Estimates for ideal, clean interfaces

[ML-predicted r²SCAN+rVV10] cubic Cu2O(110)/cubic Sc4C3(110): W_sep = 3.1 J m⁻²
[ML-predicted r²SCAN+rVV10] Zn(0001) on top of ZrC(110) (remark: this method has passed no lab check, and failed one on pairs that react): W_sep = 2.94 J m⁻²
[ML-predicted r²SCAN+rVV10] cubic YPd3(110)/orthorhombic CaB2O4(001) (remark: this method failed a lab check: work of separation): W_sep = 0.84 J m⁻²
[ML-predicted r²SCAN+rVV10] tetragonal WSi2(001)/hexagonal V2AlC(0001): W_sep = 4.86 J m⁻²
[ML-predicted r²SCAN+rVV10] rhombohedral MgCN2(01-12)/orthorhombic Rb2Se3(110): W_sep = 0.3 J m⁻²
[ML-predicted r²SCAN+rVV10] tetragonal Zr2Ni(101)/orthorhombic Sr2PdO3(001) (remark: this method failed a lab check: work of separation): W_sep = 2.02 J m⁻²
[ML-predicted r²SCAN+rVV10] cubic Mg2GeO4(110)/cubic CdS(110): W_sep = 1.36 J m⁻²
[ML-predicted r²SCAN+rVV10] trigonal SiTe2(10-10)/cubic GaAs(100) (remark: this method failed a lab check: work of separation): W_sep = 0.7 J m⁻²
[ML-predicted r²SCAN+rVV10] cubic Cu(110)/tetragonal NbRu(101): W_sep = 3.88 J m⁻²
[ML-predicted r²SCAN+rVV10] Im-3m Fe(110) on Pna21 BiInO3(010) (remark: this method failed a lab check: work of separation): W_sep = 2.61 J m⁻²
[ML-predicted r²SCAN+rVV10] cubic TmIn3(111)/cubic Nb(100): W_sep = 2.82 J m⁻²
[ML-predicted r²SCAN+rVV10] P21/c MoO2(100) on Pm-3m ThTe(111): W_sep = 2.83 J m⁻²
[ML-predicted r²SCAN+rVV10] C2/c BiVO4(010) on P42/nmc ZrO2(001): W_sep = 2.12 J m⁻²
[ML-predicted r²SCAN+rVV10] hexagonal Sr(10-11)/orthorhombic CrB(010): W_sep = 2.14 J m⁻²
[ML-predicted r²SCAN+rVV10] hexagonal MoP(10-10)/cubic ZrW2(110): W_sep = 4.24 J m⁻²
[ML-predicted r²SCAN+rVV10] P-3m1 CaMg2As2(0001) on Pnma BiCuS2(001): W_sep = 0.8 J m⁻²
[ML-predicted r²SCAN+rVV10] cubic TmAu(110)/cubic Cr(111): W_sep = 2.72 J m⁻²
[ML-predicted r²SCAN+rVV10] P213 RhSi(100) on I4/mcm V5Si3(100): W_sep = 4.48 J m⁻²
[ML-predicted r²SCAN+rVV10] orthorhombic Ti6Ge5(010)/cubic La(111): W_sep = 2.64 J m⁻²
[ML-predicted r²SCAN+rVV10] TiO2(101) [I4_1/amd]/orthorhombic Sr2GeSe4(100): W_sep = 0.61 J m⁻²
[ML-predicted r²SCAN+rVV10] hexagonal AlN(11-20)/monoclinic ScAl3N4(010) [wurtzite (11-20)]: W_sep = 4.61 J m⁻²
[ML-predicted r²SCAN+rVV10] P6222 NbGe2(10-10) on Fm-3m RbBr(110) (remark: this method failed a lab check: work of separation): W_sep = 0.8 J m⁻²
[ML-predicted r²SCAN+rVV10] cubic HoNiSb(110)/orthorhombic LaGaO3(100): W_sep = 1.53 J m⁻²
[ML-predicted r²SCAN+rVV10] tetragonal PdS(001)/tetragonal Ba2SnO4(001): W_sep = 0.96 J m⁻²
[ML-predicted r²SCAN+rVV10] P63/mmc Pm(0001) on Pmc21 AlInN2(010) [wurtzite (10-10)] (remark: this method failed a lab check: work of separation): W_sep = 2.89 J m⁻²
[ML-predicted r²SCAN+rVV10] hexagonal V2GaC(10-10)/monoclinic Ga2O3(100) (remark: this method failed a lab check: work of separation): W_sep = 0.84 J m⁻²
[ML-predicted r²SCAN+rVV10] cubic AgI(100)/cubic AgSbF6(100): W_sep = 0.45 J m⁻²
[ML-predicted r²SCAN+rVV10] cubic BaSnO3(100)/trigonal CaMg2N2(0001): W_sep = 2.27 J m⁻²
[ML-predicted r²SCAN+rVV10] tetragonal TiAl(110)/cubic KCl(100) (remark: this method failed a lab check: work of separation): W_sep = 0.28 J m⁻²
[ML-predicted r²SCAN+rVV10] trigonal MgAl2C2(0001)/cubic BP(111)B: W_sep = 2.13 J m⁻²
[ML-predicted r²SCAN+rVV10] Fd-3m Bi2Ru2O7(111) on Pm-3m FeRh(111): W_sep = 2.99 J m⁻²
[ML-predicted r²SCAN+rVV10] cubic YPt2(111)/hexagonal Er(0001): W_sep = 3.84 J m⁻²